Machine-learning estimates, not calculations

ML-HSE gives a complex of Be incorporated on the Si sublattice and Ca incorporated on the Si sublattice in α-quartz SiO₂ in #154 a pairing energy for Be_Si[1-] + Ca_Si[1-] -> (Be_Si-Ca_Si)[2-] (isolated defects minus complex) of 1.33 eV.
estimated HSE gives In on C's site next to Ti on Si's site in 4H-SiC in P63mc a pairing energy for In_C[1-] + Ti_Si[0] -> (In_C-Ti_Si)[1-] (isolated defects minus complex) of 0.56 eV.
surrogate HSE gives a complex of Ge incorporated on the B sublattice and P incorporated on the N sublattice in hexagonal BN a pairing energy for Fermi energy at the conduction band edge (isolated defects minus complex) of 1 eV.
ML-predicted HSE predicts that a complex of In incorporated on the Mo sublattice and a Be interstitial defect in 2H-MoS₂ has a pairing energy for In_Mo[2-] + Beᵢ[2+] -> (In_Mo-Beᵢ)[0] (isolated defects minus complex) of 1.88 eV.
surrogate HSE predicts that a complex of Li incorporated on the Zn sublattice and Na incorporated on the Ga sublattice in InGaZnO₄ in #10 (ordered alloy structure) has a pairing energy for Li_Zn[1-] + Na_Ga[1-] -> (Li_Zn-Na_Ga)[2-] (isolated defects minus complex) of -0.03 eV.
estimated HSE gives Br on N's site next to Sb on Ga's site in wurtzite GaN in P63mc a pairing energy for Br_N[0] + Sb_Ga[2+] + 2 e⁻ -> (Br_N-Sb_Ga)[0] (isolated defects minus complex) of 0.45 eV.
ML-estimated HSE predicts that interstitial Be next to interstitial Fe in monoclinic HfO2 in P21/c has a pairing energy for Beᵢ[2+] + Feᵢ[1+] -> (Beᵢ-Feᵢ)[3+] (isolated defects minus complex) of -0.32 eV.
ML-predicted HSE predicts that a complex of P incorporated on the Ge sublattice and a Na interstitial defect in zinc-blende Si₀.₅Ge₀.₅ (ordered alloy structure) has a pairing energy for P_Ge[1+] + Naᵢ[1+] + 2 e⁻ -> (P_Ge-Naᵢ)[0] (isolated defects minus complex) of 0.24 eV.
ML-estimated HSE predicts that a complex of Cl incorporated on the Sb sublattice and a Cl interstitial defect in zinc-blende GaSb has a pairing energy for neutral pair from neutral constituents (isolated defects minus complex) of 1.12 eV.
ML-HSE predicts that Be on La's site next to interstitial H in hexagonal La2O3 in P-3m1 has a pairing energy for Be_La[1-] + Hᵢ[1-] -> (Be_La-Hᵢ)[2-] (isolated defects minus complex) of 0.36 eV.
ML-predicted HSE predicts that a complex of C incorporated on the O sublattice and Li incorporated on the Mg sublattice in B1 MgO has a pairing energy for C_O[1+] + Li_Mg[1-] -> (C_O-Li_Mg)[0] (isolated defects minus complex) of 1.02 eV.
ML-HSE predicts that a complex of Ga incorporated on the Zn sublattice and a Cl interstitial defect in wurtzite ZnO has a pairing energy for neutral pair from neutral constituents (isolated defects minus complex) of -0.65 eV.